Surrogate-model predictions

Compound, Space group, System, Theory, Remark, Result
monoclinic HfO2, P21/c, Be_Hf-Y_Hf pair, ML-HSE06, shallow levels aren't counted, (0/-1) level measured from the valence band maximum 0.98 eV
α-Al2O3, -, mobile interstitial Ru in the 0 charge state, estimated HSE06, -, migration energy 2.11 eV
4H-SiC, -, Cu on Si's site next to P on C's site, ML-estimated HSE06, shallow levels aren't counted, transition level for 0/-1 relative to the VBM 0.98 eV
beta-Si3N4, -, 1NN complex of an extra O atom between lattice sites with the In_Si substitutional defect, ML-HSE06, -, binding energy of the complex formed via In_Si(0) + O_i(0) → In_Si–O_i(0) 0.71 eV
silicon, -, single Sb atom replacing Si directly beside the Na interstitial, ML-predicted HSE06, shallow levels aren't counted, "+2/0 level, VBM-referenced 0.98 eV"
wurtzite GaN, P63mc, Hf on Ga's site next to Zn on Ga's site, estimated HSE06, -, Fermi-level-dependent binding energy at the valence band's top 0.23 eV
monoclinic ZrO2, -, selenium on the oxygen site paired with a fluorine interstitial, ML-estimated HSE06, shallow levels aren't counted, energy of the +3/+2 transition above the valence band top 1.15 eV